ML estimates for real and hypothetical materials (not first-principles results)

Formula, Space group, System, Method, Remark, Result
Nb6IrAl, "Pm-3, no. 200", (221) face, ML-r2SCAN, -, surface energy 2.6 J/m2
Ag2CdSiTe2Se2, C2, Pr on Cd's site, ML-r²SCAN+rVV10 with HSE06 band edges, further charges may be stable; 4f levels left out, transition level above valence band (+1/0) 1.3 eV
amorphous 64SiO2·9.9Al2O3·19.8CaO·6.4B2O3, -, -, ML-r²SCAN with HSE06's shift, a learned potential made the glass; this method failed a lab check, predicted Tauc gap 6.9 eV
Rb6PbMgIn4S12, P-1, -, ML-HSE06, -, predicted band gap 2.0 eV